Machine-learning estimates, not calculations

formula	space group	case	theory	result
monoclinic ZrO2	-	Fe at an interstitial site adjacent to a Si substitutional on O	surrogate HSE06 hybrid DFT	binding energy (positive if they attract) (Si_O(+4) + Fe_i(+1) → Si_O–Fe_i(+5)) -0.06 eV
C	Fd-3m	Mn at an interstitial site adjacent to Cl at an interstitial site	surrogate HSE06 hybrid DFT	binding energy (positive if they attract) (Cl_i(0) + Mn_i(+1) → Cl_i–Mn_i(+1)) 2.46 eV
rutile GeO2	P4_2/mnm	Cl substitutional on O adjacent to a B substitutional on Ge	ML-HSE06 hybrid DFT	binding energy (positive if they attract) (between neutral defects) 4.66 eV
α-Al2O3	R-3c	Mn at an interstitial site adjacent to a Nb substitutional on Al	ML-HSE06 hybrid DFT	binding energy (positive if they attract) (Nb_Al(+2) + Mn_i(+3) → Nb_Al–Mn_i(+5)) -1.85 eV
β-Ga2O3	C2/m	O vacancy adjacent to a Ca substitutional on Ga	ML-HSE06 hybrid DFT	binding energy (positive if they attract) (Fermi level at the conduction band's bottom) 0.31 eV
zinc-blende ZnSe	F-43m	C on Se's site next to interstitial Cl	surrogate HSE06 hybrid DFT	binding energy (positive if they attract) (C_Se(-1) + Cl_i(0) → C_Se–Cl_i(-1)) 1.56 eV
HfSiO4	I41/amd	Sn on Hf's site next to interstitial Na	ML-predicted HSE06 hybrid DFT	binding energy (positive if they attract) (between neutral defects) 2.12 eV
Ge	-	Ni at an interstitial site adjacent to Fe at an interstitial site	surrogate HSE06 hybrid DFT	binding energy (positive if they attract) (Fe_i(0) + Ni_i(0) → Fe_i–Ni_i(0)) 0.22 eV
α-quartz SiO2	P3221	Cd on Si's site next to Mg on Si's site	surrogate HSE06 hybrid DFT	binding energy (positive if they attract) (Fermi level at the valence band's top) 1.41 eV
monoclinic HfO2	P2_1/c	Cu at an interstitial site adjacent to a Nb substitutional on Hf	ML-predicted HSE06 hybrid DFT	binding energy (positive if they attract) (Fermi level at mid-gap) 0 eV
InGaZnO4	P2/m	O vacancy adjacent to a Ca substitutional on Zn, atomically ordered alloy	estimated HSE06 hybrid DFT	binding energy (positive if they attract) (Fermi level at the conduction band's bottom) -0.03 eV
4H-SiC	P63mc	Lu on Si's site next to Mg on Si's site	ML-predicted HSE06 hybrid DFT	binding energy (positive if they attract) (Lu_Si(-1) + Mg_Si(-2) → Lu_Si–Mg_Si(-3)) -0.86 eV
ordered Hf0.5Zr0.5O2	Pc	O self-interstitial adjacent to a Si substitutional on Zr, atomically ordered alloy	ML-predicted HSE06 hybrid DFT	binding energy (positive if they attract) (between neutral defects) 0.89 eV
Si	-	vanadium at an interstitial site adjacent to substitutional Zr	ML-HSE06 hybrid DFT	binding energy (positive if they attract) (Zr_Si(0) + vanadium_i(0) → Zr_Si–vanadium_i(0)) 0.45 eV
GaN	-	Ga vacancy adjacent to a Br substitutional on N	ML-predicted HSE06 hybrid DFT	binding energy (positive if they attract) (Fermi level at the conduction band's bottom) 4.23 eV
ZnO	-	Li at an interstitial site adjacent to a Ti substitutional on Zn	ML-predicted HSE06 hybrid DFT	binding energy (positive if they attract) (Ti_Zn(+2) + Li_i(+1) → Ti_Zn–Li_i(+3)) -0.97 eV
alpha-SnO	P4/nmm	vacancy of Sn next to interstitial C	surrogate HSE06 hybrid DFT	binding energy (positive if they attract) (v_Sn(-2) + C_i(+2) + h⁺ → v_Sn–C_i(+1)) 2.95 eV
AlN	-	C at an interstitial site adjacent to a Ga substitutional on Al	estimated HSE06 hybrid DFT	binding energy (positive if they attract) (Ga_Al(0) + C_i(+4) → Ga_Al–C_i(+4)) 0.03 eV
BN	F-43m	F substitutional on N adjacent to a Ba substitutional on B	surrogate HSE06 hybrid DFT	binding energy (positive if they attract) (Ba_B(-1) + F_N(+2) → Ba_B–F_N(+1)) 4.16 eV
GaSb	-	Cl substitutional on Sb adjacent to an Al substitutional on Ga	surrogate HSE06 hybrid DFT	binding energy (positive if they attract) (Al_Ga(0) + Cl_Sb(+2) → Al_Ga–Cl_Sb(+2)) 0.24 eV
molybdenite (MoS2)	P6_3/mmc	Mo vacancy adjacent to a B substitutional on Mo	ML-HSE06 hybrid DFT	binding energy (positive if they attract) (B_Mo(-2) + v_Mo(-1) → B_Mo–v_Mo(-3)) 0.65 eV
anatase TiO2	-	Si substitutional on O adjacent to a F substitutional on O	ML-predicted HSE06 hybrid DFT	binding energy (positive if they attract) (Fermi level at the conduction band's bottom) 0.36 eV
GaAs	-	K at an interstitial site adjacent to a S substitutional on As	ML-estimated HSE06 hybrid DFT	binding energy (positive if they attract) (between neutral defects) 0.06 eV
beta-Si3N4	P63/m	As on N's site next to Zr on Si's site	estimated HSE06 hybrid DFT	binding energy (positive if they attract) (between neutral defects) -0.04 eV